Estimates, from a fitted model

Table. ML-estimated band gap [electron-volts].
strontium tantalum oxide Sr3Ta2O8 is 4.78
Y3SiAgSe7 is 2.10
CCdCsFO3 is 4.98
cesium beryllium palladium chloride Cs2BePdCl8 is 1.98
rubidium cesium lithium bromide Rb0.95Cs0.05LiBr2 is 6.62
copper calcium oxide Cu0.8Ca0.2O is 1.06
RbTaSe2S7 is 1.82
CsDy3Cr4Fe2Se13 is 0.52
indium tin oxide In1.9Sn0.1O3 is 3.67
Tl2Bi3Se7I is 0.81
BaAl2Ge0.5Sn0.5Se6 is 2.38
K3Nb9(OsO8)4 is 1.71
Cd0.96Mg0.04Se is 1.87
NaYb(AsS3)2 is 1.66
LiSiAl6 (Cmce, no. 64) is 1.11
strontium mercury tungsten oxide Sr2HgWO6 is 3.09
Ga0.878In0.122As0.05Sb0.95 is 0.59
aluminum manganese nickel oxide Al2MnNiO6 is 2.07
AsCdPSn is 0.72
RbPbI0.63Br2.37 is 2.40
thallium rhenium sulfide Tl2Re3S6 is 0.82
RbDy1.9Tb0.1CuS4 is 1.99
barium iron nitride Ba2FeN2 is 0.65
Gd3Si5P9O is 1.30